{"formula": "BeF₇MgNSc₂", "sg": "R-3m, #166", "xc": "ML-r²SCAN", "hole eff. mass [m0]": 4.0}